At the ML-r2SCAN level, Pt2Te3 on Si(110), with segregated Sr shows an interface energy E_int of -0.1 J/m².
According to ML-r2SCAN, the (100) facet of PdAlCe [C2/m] has a vacuum work function of 2.7 eV.
At the ML-r2SCAN level, the (01-11) facet of BiNi3Mg2 [P-3m1] shows a vacuum work function of 3.8 eV.
At the ML-r2SCAN+rVV10 level, Hf2SiSe6 [C2/m] shows a heat of formation of -1.1 eV/atom.